Approximate values: calculated results with some random noise added.

With the approximate r2SCAN functional, the vacancy formation energy (Evf) for Al migration by the vacancy mechanism in Ag (Fm-3m, fcc, on Ag's site, paired with a vacancy of Ag) works out to 1.17 eV.
Approximate r2SCAN | Al-vacancy-assisted migration of Al-site Nb in fcc Al | solute–vacancy pair binding energy (negative = repulsive) | about 0.16 eV
Using approximate r2SCAN, we find that the Eb for (Li_Be–Li_Be)⁰ formed from Li_Be⁰ + Li_Be⁰ (isolated defects minus complex) for Li at the Be position neighboring Li at the Be position (LiBe–LiBe) in alpha-BeO is about -0.25 eV.
For interstitial Sn (Sn_i) diffusion in zinc-blende SeZn (q = 0), the energy barrier for three-dimensional migration at the approximate r2SCAN level of theory is 0.10 eV.
The table lists the approximate PBE0 E_CBM - E(+1/0) for Hf at the Ga position neighboring the O vacancy (HfGa–VO) in β-Ga2O3 (remark: at or just beyond a band edge in HSE06) as 0.3 eV.
In the approximate r2SCAN with HSE06 band edges description of a Sr5Ge3 contact on Ge(100), the Ec − EF at the interface is 0.69 eV.
We consider B at the C position neighboring Ge at the Si position (BC–GeSi) in 4H-CSi, for which the approximate HSE06 Eb for neutral pair from neutral constituents (isolated defects minus complex) is about 0.25 eV.
The approximate r2SCAN data give the lowest energy found relative to the nearest-neighbour configuration for defects 3.66 Å apart in charge state -2 for N at the O position neighboring N at the O position (NO–NO) in monoclinic O2Zr as 0.12 eV.
In this work, the Eb for (Ga_Al–Cu_i)⁻¹ formed from Ga_Al⁰ + Cu_i⁻¹ (isolated defects minus complex) for Ga at the Al position neighboring a Cu interstitial defect (Ga_Al–Cu_i) in alpha-Al2O3 (R-3c, no. 167) (remark: the host may rearrange around Ga_Al–Cu_i(-1); the host may rearrange around Cu_i(-1)) at the approximate r2SCAN level is about 1.66 eV.
We report the approximate HSE06 E_CBM - E(+5/+4) for N at the O position (NO) in monoclinic HfO2 (P21/c, no. 14) (remark: N_O(+5) may not be converged) as about 5.38 eV.
The approximate r2SCAN functional places the energy barrier for three-dimensional migration for Ge migration by the interstitial mechanism in C (Fd-3m, diamond-cubic, charge +2) at about 4.95 eV.
The E(+3/+1) - E_VBM obtained with approximate HSE06 for La at the Hf position neighboring S at the O position (LaHf–SO) in monoclinic HfO2 (remark: the host may rearrange around La_Hf–S_O(+3); a level of La_Hf–S_O may be missing) is 1.94 eV.
In the case of C at the O position (CO) in baddeleyite (O2Zr), the metastable E(+3/+2) - E_VBM from approximate PBE0 is 3.60 eV.
[approximate HSE06] The Eb for neutral pair from neutral constituents (isolated defects minus complex) for Cd at the In position neighboring the P vacancy (CdIn–VP) in ZB InP is 2.1 eV.
Applied to Si-vacancy-assisted migration of Si-site Se in 4H-CSi (q = -2), approximate HSE06 gives the migration barrier in the (0 0 1) plane as about 5.1 eV.
The approximate r2SCAN prediction for the vacancy formation energy (Evf) of Mo-vacancy-assisted migration of Mo-site Sn in bcc Mo is about 3.45 eV.
The approximate HSE06 Eb for (Be_In–Mg_In)⁻² formed from Be_In⁻¹ + Mg_In⁻¹ (isolated defects minus complex) for Be at the In position neighboring Mg at the In position (BeIn–MgIn) in zinc-blende InP (F-43m, no. 216) is about -0.50 eV.
The dopant segregation energy referenced to the bulk obtained with approximate HSE06 + SOC for substitutional In on Si site 1 of plane 5, with 4 Si nearest neighbors, in sample 4 of an amorphous Mo0.33Si0.67 contact to Si is about -0.4 eV.
